Machine-learning estimates, not calculations

ML-HSE06 predicts that a nearest-neighbor B(Hf)–Al(Hf) pair in monoclinic hafnia has an E_bind for (Al(Hf)-B(Hf))[3-] formed from Al(Hf)[-] + B(Hf)[2-] (energy released on pairing) of -0.01 eV. ML-predicted HSE06 predicts that Ge on In's site next to Te on O's site in InGaZnO4 in P2/m (an ordered alloy) has an E_bind for (Ge(In)-Te(O))[3+] formed from Ge(In)[+] + Te(O)[2+] (energy released on pairing) of -0.3 eV. surrogate HSE06 gives Sn on Si's site next to Zn on Si's site in α-quartz SiO2 in P3221 (remark: shallow levels aren't counted) a (+/0) CTL above the VBM of 0.34 eV. ML-predicted HSE06 gives a vacancy of Be next to interstitial Cr in wurtzite BeO in P63mc (remark: shallow levels aren't counted) a (-/2-) CTL above the VBM of 7.87 eV. ML-predicted HSE06 gives Mg on Al's site next to Sn on Al's site in wurtzite AlN in P63mc (remark: shallow levels aren't counted) a (+/0) CTL above the VBM of 0.23 eV. estimated HSE06 gives a nearest-neighbor Mn(i)–Ag(Si) pair in silicon-I (remark: shallow levels aren't counted) a (0/-) CTL below the CBM of 0.17 eV. ML-predicted HSE06 gives a nearest-neighbor Cr(i)–N(P) pair in zinc blende gallium phosphide in F-43m an E_bind for Fermi level at the valence band maximum (energy released on pairing) of 0.24 eV. estimated HSE06 predicts that a nearest-neighbor Zr(i)–Be(Zr) pair in HZO in Pc (an ordered alloy) has an E_bind for (Be(Zr)-Zr(i))[2+] formed from Be(Zr)[2-] + Zr(i)[4+] (energy released on pairing) of 3.54 eV.